Estimates for ideal, clean interfaces

Within estimated r2SCAN+rVV10, chalcopyrite CuInTe₂(103)/zircon-type CaCrO₄(101) is found to have a work of separation W_sep of 0.7 J m⁻².
Pm-3m NdB6(111) on P-6m2 NbN(10-10) was studied in estimated r2SCAN+rVV10, where its work of separation W_sep equals 1.8 J m⁻².
β-Zr₂N₂S(0001)/hexagonal Na₃Sb(101̄0) was studied in estimated r2SCAN+rVV10, where its work of separation W_sep equals 0.5 J m⁻².
P-4m2 InGaAs2(100) [zincblende (110)] on Pmc21 AlInN2(100) [wurtzite (11-20)] was studied in estimated r2SCAN+rVV10, where its work of separation W_sep equals 1.3 J m⁻².
Within estimated r2SCAN+rVV10, P4/mmm Ba2Nb5O9(001) on Fm-3m PbF2(111) (remark: this method failed a lab check: work of separation) is found to have a work of separation W_sep of 0.9 J m⁻².
Within estimated r2SCAN+rVV10, α-V₃S(110)/bcc K(110) is found to have a work of separation W_sep of 0.8 J m⁻².
Within estimated r2SCAN+rVV10, rhombohedral Bi₂Te₃(0001)/β-BaO₂H₂(001) is found to have a work of separation W_sep of 0.3 J m⁻².
fcc Ag(100)/fcc Pb(100) was studied in estimated r2SCAN+rVV10, where its work of separation W_sep equals 1.5 J m⁻².
trigonal BaMg₂As₂(101̄1)/orthorhombic Y₃GaO₆(110) was studied in estimated r2SCAN+rVV10, where its work of separation W_sep equals 1 J m⁻².
Within estimated r2SCAN+rVV10, bcc Mo(110)/fcc Au(110) is found to have a work of separation W_sep of 3.4 J m⁻².
Within estimated r2SCAN+rVV10, P6/mmm YGa2(10-11) on Pm-3m ZrIr3(100) is found to have a work of separation W_sep of 4.5 J m⁻².
I41md NbP(001) on I4/mcm CuAl2(110) was studied in estimated r2SCAN+rVV10, where its work of separation W_sep equals 3.7 J m⁻².
Within estimated r2SCAN+rVV10, R-3m NaTmS2(10-14) on Pnma CaZrO3(001) is found to have a work of separation W_sep of 0.9 J m⁻².
hexagonal WB₂(0001)/hexagonal VB₂(101̄1) was studied in estimated r2SCAN+rVV10, where its work of separation W_sep equals 5.3 J m⁻².
Within estimated r2SCAN+rVV10, hexagonal HfB₂(0001)/pyrite-type PdSb₂(111) is found to have a work of separation W_sep of 3.7 J m⁻².
Within estimated r2SCAN+rVV10, cubic Ta₃Al₂C(100)/γ′-Cu₃Al(001) is found to have a work of separation W_sep of 3.4 J m⁻².